{"compound": "C6H5BrN2", "space_group": "P-1", "system": "(-111) surface", "method": "ML-r2SCAN+rVV10", "valence band maximum below the vacuum level [eV]": 5.8}
{"compound": "a-(ZrO2)0.81(Nb2O5)0.143(La2O3)0.048", "method": "ML-r2SCAN+rVV10", "remark": "a learned potential made the glass", "density (d) [g/cm3]": 5.4}
{"compound": "largely disordered BaLa on amorphous ZrO2 with 7 O/nm² between them", "method": "ML-r2SCAN", "remark": "a learned potential made the glass; this method failed a lab check", "effective gate work function φ_m,eff [eV]": 3.5}
{"compound": "Mg5Au2O8(101) surface", "space_group": "I4/mmm", "method": "ML-r2SCAN+rVV10", "valence band maximum below the vacuum level [eV]": 5.9}
{"compound": "Sc2Sb/H-terminated diamond(111) Schottky contact", "method": "ML-r2SCAN with HSE06 band edges", "remark": "this method failed a lab check", "Φ_Bn [eV]": 4.6}
{"compound": "KBaVPbO6", "space_group": "F-43m", "method": "ML-r2SCAN+rVV10", "bulk modulus K [GPa]": 154}
{"compound": "TaMn3Au2Te12", "space_group": "P2/m", "system": "(100) surface", "method": "ML-BEEF-vdW, on RPBE's structures", "BEEF-vdW adsorption energy of OH [eV]": 0.7}
{"compound": "HgSn3SbP(001) surface", "space_group": "Imm2", "method": "ML-r2SCAN+rVV10", "E_vac − E_F [eV]": 4.3}
{"compound": "BaGe2PdSe2S3", "space_group": "P3m1", "system": "temperature: 300", "method": "ML-r2SCAN+rVV10", "r2SCAN-BTE orientationally averaged lattice thermal conductivity at 300 K in the isotopically pure limit [W/mK]": 1.2}
{"compound": "ordered Mg0.5Hg0.5Te", "space_group": "Pmc21", "system": "migration of the Mg interstitial, ion charge: 2, path: the easiest", "method": "ML-r2SCAN+rVV10 on a learned potential's paths", "E_mig [eV]": 0.5}
{"compound": "Sb(0001) on PbWO4(101) (scheelite structure)", "method": "ML-r2SCAN+rVV10 with HSE06 band edges", "Φ_Bn [eV]": 2.4}
{"compound": "Cs4MgSi2Se6", "space_group": "I-4m2", "method": "ML-HSE06", "electronic contribution to the dielectric constant": 3.9}
{"compound": "Sr4Ca2AsN3", "space_group": "I4/m", "method": "ML-r2SCAN", "high-frequency dielectric constant ε_∞ (r2SCAN)": 6.8}
{"compound": "TiSe", "space_group": "P63/mmc", "system": "Ti migration by the vacancy mechanism, path: the easiest", "method": "ML-r2SCAN on a learned potential's paths", "E_mig [eV]": 1.7}
{"compound": "In2Ga5AsPd10", "space_group": "Pnma", "method": "ML-LDA", "E_form [eV per atom]": -0.6}
{"compound": "CsGaTe2", "space_group": "I-42d", "system": "interchange of one Te atom and one Ga atom, charge: 0", "method": "ML-r2SCAN+rVV10", "swap energy ΔE_swap for two nearby atoms [eV]": 3.0}